Learned estimates of DFT results (not simulated directly):

When HgTlSe [C2/m] is calculated with ML-HSE06 hybrid DFT, the predicted smallest direct band-gap energy E_g,dir is 1.32 eV.

When TaNa2AsO6 [P21212] is calculated with ML-r2SCAN meta-GGA, the predicted smallest direct band-gap energy E_g,dir is 3.49 eV.

We ran ML-r2SCAN+rVV10 on Ag4RbCsTe3 [P2/c] and found that its predicted smallest direct band-gap energy E_g,dir is 0.71 eV.

When Sm8Ce4Se5S15 [P1] is calculated with ML-HSE06 hybrid DFT (remark: 4f levels left out), the predicted smallest direct band-gap energy E_g,dir is 1.50 eV.

When Ac2YRb3O6 [C2/m] is calculated with ML-r2SCAN+rVV10, the predicted smallest direct band-gap energy E_g,dir is 3.56 eV.

We ran ML-r2SCAN+rVV10 on AlSe4Br [C2/c] and found that its predicted smallest direct band-gap energy E_g,dir is 1.42 eV.

We ran ML-r2SCAN meta-GGA on Mg3Ag6Ge3WS14 [C2/c] and found that its predicted smallest direct band-gap energy E_g,dir is 0.83 eV.

When PbSr2Se3 [C2/c] is calculated with ML-r2SCAN+rVV10, the predicted smallest direct band-gap energy E_g,dir is 2.45 eV.

We ran ML-HSE06 hybrid DFT on CaTi2O2(PO4)2 [Fdd2] and found that its predicted smallest direct band-gap energy E_g,dir is 4.49 eV.

We ran ML-HSE06 hybrid DFT on BiAsS4 [I-4] and found that its predicted smallest direct band-gap energy E_g,dir is 2.55 eV.

We ran ML-r2SCAN meta-GGA on ThSrAs2 [R-3m] and found that its predicted smallest direct band-gap energy E_g,dir is 1.01 eV.

We ran ML-HSE06 hybrid DFT on C8Cl4O4S2 [P21/c] and found that its predicted smallest direct band-gap energy E_g,dir is 3.28 eV.